ML-HSE06 gives CrB6H16 (P41212) a predicted VBM–CBM gap of 3.5 eV. ML-HSE06 predicts that Rb<sub>2</sub>HfBr<sub>2</sub>F<sub>4</sub> (#2) has a predicted VBM–CBM gap of 6.0 eV.